Output of a DFT surrogate for known or invented materials (not simulated directly).

Formula	Space group	Functional	Predicted band gap [eV]
Cu3SiO3	Pmc2_1	ML-r²SCAN	0.00
CsAlSbH	P2_1	ML-r2SCAN+rVV10	2.01
GeS	R3m	ML-r2SCAN+rVV10	0.50
Au2Sn4Ge	P4/mbm	ML-r2SCAN+rVV10	0.00